Estimates for ideal, clean interfaces

| formula | functional | separation work [J/m2] |
|---|---|---|
| Tm(0001) (P6<sub>3</sub>/mmc)/TiW(110) (Fd-3m) [bcc (110)] | ML-predicted r2SCAN+rVV10 | 3.25 |